A machine-learned model estimated all of the following values to approximate the stated functional; they are not calculations or measurements. Some random noise has been added.

The short answer is that the ML-predicted r²SCAN relaxed work of separation for the Ag(111)/Ta3N5(011) (pseudobrookite structure) boundary decorated with 6.2 atoms/nm² of H (remark: not checked against measurements) is 0.4 J/m2.
For an interface holding C at a coverage of 0.83 ML between Na(110) and B-terminated MoB2(0001) (rhombohedral MoB2 structure) (remark: this method has passed no lab check, and failed one on pairs that react), ML-predicted r2SCAN+rVV10 gives the work of separation (relaxed, with the impurity staying on whichever surface gives the lower energy) as about 1.9 J/m2.
Using ML-predicted r²SCAN, we find that the relaxed separation work for the NiAl(110)/TaN(110) (rock salt structure) interface after the addition of Mg at 0.36 monolayer coverage (remark: not checked against measurements) is 1.94 J/m2.
Turning to W(110)/Ti-terminated Ti5Si3(0001) (Mn5Si3 structure) with 6.3 atoms of B per square nanometre between film and substrate (remark: not checked against measurements), the ML-predicted r²SCAN impurity-modified work of separation amounts to about 4.6 J/m2.
The relaxed work of adhesion for the TiAl(101)/CaF2(111) (fluorite structure) interface with Si at 0.43 monolayer coverage (remark: this method failed a lab check: a work of adhesion's change between two substrates), according to ML-predicted r2SCAN+rVV10, is 0.5 J/m2.
Evaluating the relaxed work of separation for a layer of CuAu(101) on a substrate of Ni2Si(210) (Co2Si structure) with 7.3e14 Cl atoms per square centimetre sandwiched between them (remark: not checked against measurements) with ML-predicted r²SCAN gives 0.1 J/m2.
Evaluating the relaxed interfacial work of separation for Rh(001) on ScPO4(100) (zircon structure) with O at 0.56 monolayer coverage trapped beneath the film (remark: this method failed a lab check: a work of adhesion's change between two substrates) with ML-predicted r2SCAN+rVV10 gives 0.87 J/m2.
The ML-predicted r²SCAN impurity-modified work of separation for the interface between Ni(111) and HfSiO4(100) (zircon structure) containing an amount of O equivalent to 3/4 ML (remark: not checked against measurements) is 0.4 J/m2.
